InAlAs2(001) with a Ca5Ag3 overlayer was studied in ML-r2SCAN, where its interface energy E_int equals -1.48 J/m2.

The La–Pd exchange defect in LaPd5 (P6/mmm) (charge: 0) was studied in ML-r2SCAN, where its energy required to interchange two atoms on nearby lattice sites equals 2.87 eV.

SrCa2Ga2 (Cmmm) was studied in ML-PBEsol, where its intrinsic resistivity at 300 K equals 36.7 micro-ohm cm.

Within ML-r2SCAN, non-crystalline ZnGeWOx (Zn:Ge:W = 66:21:13) (remark: a learned potential made the glass) is found to have a static relative permittivity of 12.1.